# Estimates from a network trained on simulations

According to ML-r2SCAN with HSE06's shift, amorphous Mo54Nb46 oxide (remark: a learned potential made the glass; this method failed a lab check) has a predicted Tauc bandgap Eg of 3.94 eV.

According to ML-r2SCAN with HSE06's shift, amorphous Zr54Ti20Nb19Hf7 oxide (remark: a learned potential made the glass; this method failed a lab check) has a predicted Tauc bandgap Eg of 4.30 eV.

At the ML-r2SCAN with HSE06's shift level, Ga0.27Ge0.08As0.65 glass (remark: a learned potential made the glass; this method failed a lab check) shows a predicted Tauc bandgap Eg of 1.02 eV.

At the ML-r2SCAN with HSE06's shift level, amorphous Al64B17Si11Nb8 oxide (remark: a learned potential made the glass; this method failed a lab check) shows a predicted Tauc bandgap Eg of 4.59 eV.

At the ML-r2SCAN with HSE06's shift level, Al0.6Y0.27Si0.13O1.565 glass (remark: a learned potential made the glass; this method failed a lab check) shows a predicted Tauc bandgap Eg of 5.98 eV.

According to ML-r2SCAN with HSE06's shift, Ta0.22Ge0.62Se0.16 glass (remark: a learned potential made the glass; this method failed a lab check) has a predicted Tauc bandgap Eg of 1.30 eV.

At the ML-r2SCAN with HSE06's shift level, Mg0.49Ti0.35Zr0.09In0.07O1.475 glass (remark: a learned potential made the glass; this method failed a lab check) shows a predicted Tauc bandgap Eg of 4.42 eV.

According to ML-r2SCAN with HSE06's shift, Si0.36B0.24Ti0.2La0.2O1.78 glass (remark: a learned potential made the glass; this method failed a lab check) has a predicted Tauc bandgap Eg of 4.56 eV.

At the ML-r2SCAN with HSE06's shift level, amorphous Y25Sb11S49Te15 (remark: a learned potential made the glass; this method failed a lab check) shows a predicted Tauc bandgap Eg of 1.72 eV.

According to ML-r2SCAN with HSE06's shift, SiYBAlOxNy glass (Si:Y:B:Al = 49:36:9:6, O:N = 75:25) (remark: a learned potential made the glass; this method failed a lab check) has a predicted Tauc bandgap Eg of 4.97 eV.

At the ML-r2SCAN with HSE06's shift level, B0.64Ca0.36O1.32 glass (remark: a learned potential made the glass; this method failed a lab check) shows a predicted Tauc bandgap Eg of 6.78 eV.

At the ML-r2SCAN with HSE06's shift level, Ge0.86Si0.14O2 glass (remark: a learned potential made the glass; this method failed a lab check) shows a predicted Tauc bandgap Eg of 5.08 eV.